Machine-learning estimates, not calculations

* Pm-3m ScRh3(100)/Cmcm Gd3NbO7(010) interface: ML-estimated r2SCAN+rVV10 (remark: this method failed a lab check: work of separation) work of separation 1.26 J/m²
* Pm-3m Ca3SnO(110)/Fm-3m BaSe(100) interface: ML-estimated r2SCAN+rVV10 work of separation 0.59 J/m²
* Cmcm TlI(010)/Pnma BaH2(011) interface: ML-estimated r2SCAN+rVV10 work of separation 0.57 J/m²
* Pnma CaSnO3(001)/F-43m CdTe(110) interface: ML-estimated r2SCAN+rVV10 work of separation 0.56 J/m²
* Fm-3m HgF2(100)/Pm-3m KZnF3(100) interface: ML-estimated r2SCAN+rVV10 work of separation 0.97 J/m²
* P63/mmc Dy(10-10) on Pm-3m FeNi3(110): ML-estimated r2SCAN+rVV10 work of separation 3.74 J/m²
* Fm-3m Li3Sb(111) on Pnma Sr2Si(010): ML-estimated r2SCAN+rVV10 work of separation 0.91 J/m²
* P6/mmm SrPd5(0001)/P2_1 Te2O5(001) interface: ML-estimated r2SCAN+rVV10 (remark: this method failed a lab check: work of separation) work of separation 1.48 J/m²
* Pnma Co2Si(100) on Pm-3m SrTl(100): ML-estimated r2SCAN+rVV10 work of separation 2.49 J/m²
* P-3m1 Tm2O2S(0001)/Fm-3m Rb2PbCl6(111) interface: ML-estimated r2SCAN+rVV10 work of separation 0.44 J/m²
* P6_3/mcm Zr5Si3(0001)/Cmcm AgCuS(001) interface: ML-estimated r2SCAN+rVV10 (remark: this method failed a lab check: work of separation) work of separation 3.33 J/m²
* R-3m MgAl2Se4(0001)/R-3m YOF(01-12) interface: ML-estimated r2SCAN+rVV10 work of separation 0.4 J/m²
* V(110)/Mo2C(110) interface: ML-estimated r2SCAN+rVV10 (remark: this method has passed no lab check, and failed one on pairs that react) work of separation 5.04 J/m²
* Fd-3m NdMg2(100)/Pm-3m RuAl(110) interface: ML-estimated r2SCAN+rVV10 work of separation 3 J/m²
* I4/mmm Ca4As2O(001)/F-43m AlP(110) interface: ML-estimated r2SCAN+rVV10 work of separation 0.73 J/m²
* P4/mmm TiAl(101)/Cmmm Ta5B6(010) interface: ML-estimated r2SCAN+rVV10 work of separation 4.93 J/m²
* P6_3/mmc Tc(0001)/Im-3m Na(111) interface: ML-estimated r2SCAN+rVV10 work of separation 1.51 J/m²
* Pm-3m CoAl(111)/Pnma SrZnO2(001) interface: ML-estimated r2SCAN+rVV10 (remark: this method failed a lab check: work of separation) work of separation 1.89 J/m²
* P4/mbm Nb3B2(111)/P2_1/c La2Si2O7(001) interface: ML-estimated r2SCAN+rVV10 (remark: this method failed a lab check: work of separation) work of separation 1.66 J/m²
* Immm Na2PtO2(010)/Fm-3m NaF(100) interface: ML-estimated r2SCAN+rVV10 work of separation 0.78 J/m²
* P-62m CaAgP(10-10)/P-6m2 InSe(0001) interface: ML-estimated r2SCAN+rVV10 work of separation 0.64 J/m²
* P6_3/mmc PdTe(10-11)/Pm-3m Pd3Sn(100) interface: ML-estimated r2SCAN+rVV10 work of separation 2.3 J/m²
* Pm-3m TiRe(100)/Pmn2_1 Cu2ZnSiS4(110) interface: ML-estimated r2SCAN+rVV10 (remark: this method failed a lab check: work of separation) work of separation 2.22 J/m²
* R-3c Ti2O3(01-12)/Fm-3m Co(110) interface: ML-estimated r2SCAN+rVV10 work of separation 2.99 J/m²